Neural-network predictions for known or invented materials (not first-principles results)

We ran ML-r2SCAN on Ag3Zr on HfO2, interfacial oxygen 7 nm⁻² (remark: a learned potential made the glass) and found that its ideal work of separation with unrelaxed surfaces is 4.0 J/m2.

We ran ML-r2SCAN+rVV10 on 69SnO2·31SiO2 glass (remark: a learned potential made the glass) and found that its Young's modulus (Y) is 95 GPa.

We ran ML-r2SCAN+rVV10 with HSE06 band edges on the ML SnS/Ir(100) interface (remark: this method failed a lab check) and found that its barrier height ΦBn is 0.8 eV.

When Si24As38Se15S23 glass is calculated with an ML model of a learned potential, the density is 3.1 g/cm^3.

When the Sr0.5Pb0.5Zr0.75Ti0.25O3/K0.5Na0.5Ta0.25Nb0.75O3 interface, (001) orientation, at the in-plane lattice constant of NaNbO3 is calculated with an ML model of a dielectric-dependent hybrid+SOC (remark: this method failed a lab check), the barrier height for electrons going from Sr0.5Pb0.5Zr0.75Ti0.25O3 to K0.5Na0.5Ta0.25Nb0.75O3 is -1.3 eV.

When dilute-limit Cr incorporation in bismuth (R-3m) is calculated with ML-r2SCAN+rVV10, the impurity solution energy relative to its pure element is 1.6 eV.

We ran an ML model of a dielectric-dependent hybrid+SOC on the BaTiO3/LaScO3 interface, (001) orientation, at the in-plane lattice constant of Sr0.5Pb0.5Hf0.75Ti0.25O3 (remark: this method failed a lab check) and found that its barrier height for electrons going from BaTiO3 to LaScO3 is 2.8 eV.

When 50.5Ta2O5·29.7Al2O3·19.8SiO2 glass is calculated with ML-r2SCAN (remark: a learned potential made the glass), the ΔE_form is -3.0 eV/atom.